Machine-learning estimates, not calculations

estimated r2SCAN+rVV10 run on Pm-3m TiRe(100) on P-6m2 NbN(10-10) finished: work of interfacial separation = 3.47 J/m^2
estimated r2SCAN+rVV10 run on hexagonal Zr(0001) grown on cubic SrF2(110) (remark: this method failed a lab check: work of separation) finished: work of interfacial separation = 0.85 J/m^2
estimated r2SCAN+rVV10 run on fcc Pt(111) grown on orthorhombic Ni3B(001) finished: work of interfacial separation = 4.7 J/m^2
estimated r2SCAN+rVV10 run on Pm-3m LaPb3(110) on Fd-3m SrPd2(110) finished: work of interfacial separation = 1.95 J/m^2
estimated r2SCAN+rVV10 run on monoclinic TaSb2(10-1) grown on monoclinic TaTe2(20-1) finished: work of interfacial separation = 0.46 J/m^2
estimated r2SCAN+rVV10 run on Pm-3m ScRh3(111) on R-3m Ba3P2O8(0001) (remark: this method failed a lab check: work of separation) finished: work of interfacial separation = 0.92 J/m^2
estimated r2SCAN+rVV10 run on cubic NiAl(110) grown on chalcopyrite CuAlTe2(110) (remark: this method failed a lab check: work of separation) finished: work of interfacial separation = 1.12 J/m^2
estimated r2SCAN+rVV10 run on cubic Fe(110) grown on orthorhombic Zr3AlN(001) finished: work of interfacial separation = 3.84 J/m^2